Machine-learning estimates, not calculations

With ML-predicted r2SCAN+rVV10, we obtain for Hf(0001) on ReB2(10−10) (rhenium diboride structure) (remark: this method has passed no lab check, and failed one on pairs that react) a separation work of 5.47 J/m². With ML-predicted r2SCAN+rVV10, we obtain for bcc Na(110) grown on cubic La(110) an ideal work of separation (W_sep) of 0.82 J/m².